Compound & Space group & System & Method & Remark & Result \\
\hline
interface of InP with In0.8125Al0.125Ga0.0625As0.875Sb0.125 on a (110) GaP substrate & - & - & ML-HSE06 with spin–orbit coupling & this method failed a lab check & conduction band offset (In0.8125Al0.125Ga0.0625As0.875Sb0.125 relative to InP) -0.25 eV \\
amorphous Al2O3 covered by largely disordered Ru3La, interfacial oxygen 2 nm⁻² & - & - & ML-r2SCAN & a learned potential made the glass & unrelaxed interfacial separation energy per unit area 2.97 J/m^2 \\
W(110)/scheelite-structured SrMoO4(112) & - & - & ML-r2SCAN+rVV10 with HSE06 band edges & - & electron injection barrier 0.84 eV \\
TaRh3 on GaAs(110) & - & - & ML-r2SCAN & - & interface energy 0.75 J/m^2 \\
a-As12Ge49Se39 & - & - & ML-r2SCAN+rVV10 & a learned potential made the glass & density ρ 4.83 g/cm^3 \\
hexagonal Ag3Cu2GeIn2La4N3 & P-6m2, no. 187 & - & ML-r2SCAN+rVV10 & - & plasma frequency 3.17 eV \\
hexagonal BaNaP(10-12) surface & P63/mmc, no. 194 & - & ML-r2SCAN & - & E_vac − E_VBM 2.63 eV \\
monoclinic GaNaO8W2 & C2/c, no. 15 & - & ML-r2SCAN & - & enthalpy of formation -2.27 eV per atom \\
orthorhombic BeHfO3(100) surface & Pnma, no. 62 & - & ML-r2SCAN+U & - & E_vac − E_VBM 7.13 eV \\
MnSeO3 & Pnma & (001) surface & ML-r2SCAN+U & - & E_vac − E_VBM 5.89 eV \\
cubic IrSi(211) surface & Pm-3m, no. 221 & - & ML-r2SCAN & - & workfunction 4.85 eV \\
TiWB2 & Pmc21 & (120) surface & ML-r2SCAN & - & workfunction 4.49 eV \\
monoclinic Ag4Ca3O12Ra2 & C2, no. 5 & paired Ca-on-O and O-on-Ca antisites, charge: 0 & ML-r2SCAN+U & - & swap energy ΔE_swap for two nearby atoms 4.03 eV \\
Nb2C & P42/mnm & (101) surface & ML-r2SCAN & - & γ_surf 2.80 J/m^2 \\
ZrCu5 on an AlGaN2(10-10) substrate & - & - & ML-r2SCAN & - & interface energy 0.53 J/m^2 \\
trigonal Al3Pd2 & P-3m1, no. 164 & interstitial Al (Al_{i}) diffusion, path: the easiest & ML-r2SCAN on a learned potential's paths & - & migration barrier 0.60 eV \\
orthorhombic Eu2Ge3La2O12 & Fmm2, no. 42 & - & ML-r2SCAN & without LO-TO splitting & maximum zone-center phonon frequency (no LO-TO splitting) 807 1/cm \\
MgFeF5 & C2/c & (11-1) surface, from the bulk band edges & ML-r2SCAN+U & - & E_vac − E_VBM 9.58 eV \\
tetragonal BaGa2Pr5Si6 & P42mc, no. 105 & - & ML-r2SCAN & - & shear modulus 46.2 GPa \\
orthorhombic O5Sn2Zn & Cmcm, no. 63 & substitutional S impurity at the O site (SO) & ML-r2SCAN with HSE06 band edges & further charges may be stable & (+/0) defect level above the top of the valence band 0.84 eV \\
KLi2(OH)3 & P21/m & - & ML-r2SCAN+rVV10 & without LO-TO splitting & maximum zone-center phonon frequency (no LO-TO splitting) 3775 1/cm \\
interface of PbHfO3 with BaTiO3 on a (001) BaZrO3 substrate & - & - & an ML model of a dielectric-dependent hybrid with spin–orbit coupling & this method failed a lab check & conduction band offset (BaTiO3 relative to PbHfO3) -0.77 eV \\
I-42m Cu2HgGeS4(110) on P-4m2 HgCdTe2(112) [zincblende (110)] & - & - & ML-r2SCAN+rVV10 & this method failed a lab check & W_sep 0.48 J/m^2 \\
tetragonal Se4Ta5(100) surface & I4/m, no. 87 & - & ML-r2SCAN & - & γ_surf 0.70 J/m^2 \\